Estimates from a network trained on simulations for materials that may not exist

formula & space group & system & functional & remark & result \\
\hline
Zr2NiGa3 & R-3m & - & ML-r2SCAN & - & ωp 3.32 eV \\
amorphous Se0.58Ge0.42 & - & - & ML-r2SCAN+D3 & a learned potential made the glass & formation energy per atom -0.17 eV/atom \\
Bi1 F6 Sb1 & R-3, no. 148 & - & ML-HSE06 & - & optical dielectric constant 2.80 \\
Sc2(C2O4)(SeO3)2·4H2O & P-1, no. 2 & - & ML-r2SCAN+rVV10 & without LO-TO splitting & highest-frequency Γ mode without LO–TO splitting 3676 cm⁻¹ \\
Co1 Ge2 In3 Y3 & P-62m, no. 189 & (10-10) surface plane & ML-r2SCAN & - & CO adsorption energy (r2SCAN) -1.62 eV \\
C1 Co3 Cu1 La1 & P6/mmm, no. 191 & (10-11) surface plane & an ML model of the study of adsorption in HSE06+D4 (starting from r2SCAN+rVV10's structures) & - & E_ads(O) from HSE06+D4 -1.50 eV \\
Cu2GaAlTe4 & I-4 & I on Te's site & ML-r2SCAN+rVV10 with HSE06 band edges & further charges may be stable & E(+/0) - E_VBM 1.28 eV \\
C in an hcp Co matrix (T = 650 K) & - & - & ML-r2SCAN & - & free energy of grain boundary segregation -0.55 eV \\
Al in Ir at 750 K & - & - & ML-r2SCAN & - & free energy of grain boundary segregation -0.23 eV \\
interface between Os3Ni and a-HfO2, interfacial oxygen 4.5 nm⁻² & - & - & ML-r2SCAN & a learned potential made the glass; this method failed a lab check & effective work function of the metal on the dielectric 4.96 eV \\
amorphous Zr0.57Al0.17Co0.14Mo0.12 & - & - & ML-r2SCAN & a learned potential made the glass; the modulus is about 15% above a fully relaxed glass's & modulus of elasticity in tension 91 GPa \\
V3Sb(100)/NaBr(100) interface & - & - & ML-r2SCAN+rVV10 & this method failed a lab check & work per unit area to separate the interface into two free surfaces 0.66 J/m2 \\
Sr2SiO4 & Pnma & neutral Sr vacancy, Sr-rich & ML-r2SCAN & - & E_f 10.04 eV \\
As4 Co2 Fe1 Sc1 Sr2 & P-4m2, no. 115 & - & ML-r2SCAN & - & ωp 1.77 eV \\
Fe1 Mg1 O6 Pr2 & C2/m, no. 12 & - & ML-r2SCAN, quasi-harmonic to first order & - & αV/3 at room temperature (r2SCAN) 9.3 ppm/K \\
interface between crystalline ZnWC2 and a-HfO2 & - & - & ML-r2SCAN & a learned potential made the glass; this method failed a lab check & effective work function of the metal on the dielectric 4.43 eV \\
MgInSb & P4/nmm & (001) surface & ML-r2SCAN+rVV10 & - & E_surf 0.35 J/m2 \\
amorphous Zn0.75Si0.18Sn0.07O1.25 & - & - & ML-r2SCAN+rVV10 & a learned potential made the glass & modulus of elasticity in tension 91 GPa \\
Ba1 S5 Sr1 Y2 & C2/m, no. 12 & - & ML-HSE06 with spin-orbit coupling where it matters, averaged at 300 K, over all directions & - & direction-averaged hole mass from HSE06 0.86 m_e \\
F5 Rh4 S7 & Pbam, no. 55 & - & ML-r2SCAN+U & - & formation energy -1.05 eV/atom \\
C9 Sb2 Ti10 & R-3m, no. 166 & Sb_Ti–Ti_Sb double antisite, charge: 0 & ML-r2SCAN & - & close anti-site pair energy 5.04 eV \\
amorphous S0.48As0.27Te0.11Si0.1Ga0.04 & - & - & ML-r2SCAN+D3 & a learned potential made the glass & formation energy per atom -0.24 eV/atom \\
ordered RhIn0.75Al0.25 & R3m, no. 160 & - & ML-r2SCAN & - & formation energy -0.60 eV/atom \\
Sb4 Sn5 & I4/m, no. 87 & (001) surface plane & ML-r2SCAN & - & WF 4.31 eV \\
Re(10-10)/NdSb(100) interface & - & - & ML-r2SCAN+rVV10 & this method failed a lab check & work per unit area to separate the interface into two free surfaces 2.57 J/m2 \\
interface between Pt3Sn(111) and orthorhombic perovskite-structured LaScO3(100) & - & - & ML-r2SCAN+rVV10 with HSE06 band edges & - & φBn 3.02 eV \\
Ba2Ru2Si2C & R-3m & - & ML-r2SCAN & - & formation energy -0.47 eV/atom \\
Sc in contact with GaP(001) & - & - & ML-r2SCAN & - & specific interfacial energy -3.15 J/m2 \\
Bi2 Mn1 O6 & P-4, no. 81 & - & ML-r2SCAN+U & without LO-TO splitting & highest-frequency Γ mode without LO–TO splitting 700 cm⁻¹ \\
As2 N1 Sr6 & P2_1/c, no. 14 & (10-1) surface plane & ML-r2SCAN & - & WF 2.54 eV \\
Bi1 Hg6 Rh1 S4 Te4 & P3, no. 143 & - & ML-r2SCAN+rVV10 & - & incompressibility 44.2 GPa \\
interface between MgSc and a-HfO2 & - & - & ML-r2SCAN & a learned potential made the glass; this method failed a lab check & effective work function of the metal on the dielectric 3.29 eV \\